Approximate values from a learned model for known or invented materials

## Mg3BeS4 in I-42m, no. 121, migration of the Mg vacancy, ion charge: 2, path: the easiest
ML-r2SCAN+rVV10 on a learned potential's paths results
migration energy ΔE_m: 0.71 eV

## YFe11Si in Pmma, no. 51, migration of the Y vacancy, path: the easiest
ML-r2SCAN on a learned potential's paths results
migration energy ΔE_m: 1.97 eV

## Be3ScN3 in P63/mmc, no. 194, migration of the Be vacancy, ion charge: 2, path: the easiest
ML-r2SCAN on a learned potential's paths results
migration energy ΔE_m: 1.40 eV

## Ba2RhSbO6 in Fm-3m, O migration by the vacancy mechanism, path: the easiest
ML-r2SCAN on a learned potential's paths results
migration energy ΔE_m: 1.38 eV

## TbCuAl in P-62m, no. 189, migration of the Cu vacancy, path: the easiest
ML-r2SCAN on a learned potential's paths results
migration energy ΔE_m: 1.47 eV

## TiSnO4 in Cmm2, no. 35, diffusion of interstitial O, ion charge: 2, path: the easiest
ML-r2SCAN on a learned potential's paths results
migration energy ΔE_m: 0.96 eV

## FeZn2 in P63/mmc, no. 194, migration of the Zn vacancy, path: the easiest
ML-r2SCAN on a learned potential's paths results
migration energy ΔE_m: 0.28 eV

## CaZnSe2 in P-4m2, no. 115, diffusion of interstitial Se, path: the easiest
ML-r2SCAN+rVV10 on a learned potential's paths results
migration energy ΔE_m: 0.38 eV

## Nb5GaSn3 in P63/mcm, no. 193, migration of the Nb vacancy, path: the easiest
ML-r2SCAN on a learned potential's paths results
migration energy ΔE_m: 2.10 eV

## BaMoO3 in C2/m, no. 12, migration of the Ba vacancy, ion charge: 2, path: the easiest
ML-r2SCAN+U on a learned potential's paths results
migration energy ΔE_m: 2.74 eV

## Si2GaC in P63/mmc, Si migration by the vacancy mechanism, path: the easiest
ML-r2SCAN on a learned potential's paths results
migration energy ΔE_m: 1.02 eV

## SrSi4O9 in P-6c2, no. 188, migration of the Sr vacancy, ion charge: 2, path: the easiest
ML-HSE06 on a learned potential's paths results
migration energy ΔE_m: 2.16 eV

## CoTe2 in P63/mmc, no. 194, diffusion of interstitial Te, path: the easiest
ML-r2SCAN+rVV10 on a learned potential's paths results
migration energy ΔE_m: 0.26 eV

## Ba2Bi2O5 in P21/c, no. 14, migration of the Ba vacancy, ion charge: 2, path: the easiest
ML-HSE06 on a learned potential's paths results
migration energy ΔE_m: 1.02 eV

## CaZnGeO4 in P-3m1, no. 164, migration of the Zn vacancy, ion charge: 2, path: the easiest
ML-HSE06 on a learned potential's paths results
migration energy ΔE_m: 0.88 eV

## BiGaCr2S6 in P21/m, Cr migration by the vacancy mechanism, charge: 1, path: the easiest
ML-HSE06 on a learned potential's paths results
migration energy ΔE_m: 1.99 eV

## Zn8NiGe3 in R-3m, Zn migration by the vacancy mechanism, path: the easiest
ML-r2SCAN on a learned potential's paths results
migration energy ΔE_m: 0.30 eV

## Ag2CdSiTe4 in I-42m, no. 121, migration of the Ag vacancy, ion charge: 1, path: the easiest
ML-r2SCAN+rVV10 on a learned potential's paths results
migration energy ΔE_m: 0.59 eV

## BaAlF5 in C2/c, no. 15, migration of the F vacancy, ion charge: 1, path: the easiest
ML-r2SCAN on a learned potential's paths results
migration energy ΔE_m: 0.10 eV

## LaYMgO4 in P21/c, O migration by the vacancy mechanism, charge: -2, path: the easiest
ML-r2SCAN on a learned potential's paths results
migration energy ΔE_m: 0.52 eV

## Ca7SnN6 in Ibam, no. 72, migration of the Ca vacancy, ion charge: 2, path: the easiest
ML-HSE06 on a learned potential's paths results
migration energy ΔE_m: 0.86 eV

## Zr6IrBi2 in P-62m, no. 189, migration of the Bi vacancy, path: the easiest
ML-r2SCAN on a learned potential's paths results
migration energy ΔE_m: 1.76 eV

## Mo2O in P-31m, Mo migration by the interstitial mechanism, path: the easiest
ML-r2SCAN on a learned potential's paths results
migration energy ΔE_m: 0.92 eV

## Zn4SeS3 in P-43m, no. 215, diffusion of interstitial S, path: the easiest
ML-HSE06 on a learned potential's paths results
migration energy ΔE_m: 0.56 eV